Surrogate-model predictions

At the estimated HSE06 level, the Sc_Mg substitutional defect adjacent to the P-on-Mg substitution in MgO (Fm-3m) shows a binding energy (positive if they attract) (between neutral defects) of 1.97 eV. According to ML-estimated HSE06, the Si_Ga-Na_i pair in zinc-blende GaSb has a Fermi-level-dependent binding energy at the conduction band's bottom of 0.03 eV. At the ML-estimated HSE06 level, a Na_i interstitial beside Be substituting for Ga in wurtzite GaN shows a binding energy of the complex formed via Be_Ga(-1) + Na_i(+1) → Be_Ga–Na_i(0) of 0.85 eV. At the ML-HSE06 level, As on C's site next to Pt on C's site in diamond shows a binding energy (positive if they attract) (As_C(+1) + Pt_C(+1) → As_C–Pt_C(+2)) of -1.09 eV. According to surrogate HSE06, La in place of one Al atom beside Br at an O site in alpha-Al2O3 has a stabilization energy of the pair in Br_O(-1) + La_Al(0) → Br_O–La_Al(-1) of 0.91 eV. According to ML-predicted HSE06, lutetium replacing a hafnium atom paired with an extra, interstitial oxygen atom in monoclinic HfO2 (P21/c) has a binding energy (positive if they attract) (Lu_Hf(-1) + O_i(-2) → Lu_Hf–O_i(-3)) of -0.13 eV. According to ML-predicted HSE06, the Ag_Si substitutional defect as a nearest neighbour of substitutional F on the O site in orthorhombic Si2N2O has an energy gain upon Ag_Si(-3) + F_O(-1) → Ag_Si–F_O(-4) of -0.42 eV. According to ML-HSE06, a nearest-neighbor pair of O on the Si site and B on the Si site in 4H-SiC has an energy gain upon B_Si(-1) + O_Si(+1) → B_Si–O_Si(0) of 0.98 eV. At the surrogate HSE06 level, S on O's site next to Ta on Zn's site in wurtzite ZnO (P63mc) shows a binding energy of the complex formed via S_O(0) + Ta_Zn(+2) → S_O–Ta_Zn(+2) of -0.08 eV. According to surrogate HSE06, N on O's site next to a vacancy of Zr in monoclinic ZrO2 has a binding energy (positive if they attract) (N_O(+3) + v_Zr(0) → N_O–v_Zr(+3)) of 5.71 eV. At the ML-HSE06 level, a complex of a La_In substitution and an extra, interstitial sodium atom in CuAu-I ordered InGaAs2 (P-4m2) (an ordered alloy) shows a binding energy associated with La_In(0) + Na_i(+1) → La_In–Na_i(+1) of 0.09 eV. According to ML-predicted HSE06, Ca on In's site next to Li on Ga's site in crystalline InGaZnO4, with Ga and Zn ordered in rows has a binding energy (positive if they attract) (Fermi level at mid-gap) of -0.53 eV. At the estimated HSE06 level, Ba on Al's site next to Lu on Al's site in wurtzite AlN (P63mc) shows a neutral binding energy of 0.16 eV. According to ML-estimated HSE06, the As-on-Si substitution next to one Be atom in an interstitial position in diamond cubic Si (Fd-3m) has a binding energy at E_F = the valence band's top of -0.81 eV. At the ML-HSE06 level, the Mo_Al-Si_Al complex in zinc-blende AlAs shows an equilibrium binding energy at the conduction band's bottom of 0.44 eV. According to ML-estimated HSE06, the Ga_P-Ga_P complex in zinc-blende InP (F-43m) has a binding energy (positive if they attract) (Ga_P(-1) + Ga_P(-1) → Ga_P–Ga_P(-2)) of 0.32 eV. At the ML-predicted HSE06 level, the nearest-neighbour configuration of W substituting for Y and interstitial O in cubic Y2O3 (Ia-3) shows a binding energy (positive if they attract) (between neutral defects) of 4.91 eV. According to ML-estimated HSE06, Na at a site normally held by Ti as a nearest neighbour of one Sr atom in place of a host Ti atom in anatase (TiO2) has a binding energy for Na_Ti(0) + Sr_Ti(0) → Na_Ti–Sr_Ti(0) of 0.94 eV. At the ML-HSE06 level, a complex of a Mn_Ga substitution and W in place of one Ga atom in zinc-blende GaP shows a fixed-charge binding energy (q = -1) of 0.4 eV. According to surrogate HSE06, the first-neighbour pair formed by Ni at an interstitial site and the N interstitial in fluorite CaF2 has a binding energy evaluated at the conduction band's bottom of -0.03 eV. According to ML-HSE06, substitutional Mg on the Zr site immediately neighbouring the W-on-Hf substitution in HfZrO4 (Pc) (an ordered alloy) has an energy gain upon Mg_Zr(-2) + W_Hf(-1) → Mg_Zr–W_Hf(-3) of -0.16 eV. According to ML-predicted HSE06, F on O's site next to Li on Sr's site in tetragonal SrTiO3 has a pair binding energy (F_O(+1) + Li_Sr(-1) → F_O–Li_Sr(0)) of 0.03 eV. According to surrogate HSE06, the nearest-neighbour pair of substitutional P on the Te site and an extra F atom between lattice sites in sphalerite ZnTe has a defect-pair binding energy for P_Te(-1) + F_i(-1) → P_Te–F_i(-2) of -0.25 eV. At the ML-predicted HSE06 level, Be substituting for In paired with a Li_i interstitial in bixbyite In2O3 (Ia-3) shows a binding energy (positive if they attract) (Be_In(-1) + Li_i(+1) → Be_In–Li_i(0)) of 0.98 eV.